Values estimated by a neural network (not calculations):

Calculations on NbRuMoO6 in P-1, No. 2 with ML-r²SCAN yield a lead of parallel spins over the best other order of -12 meV per magnetic atom.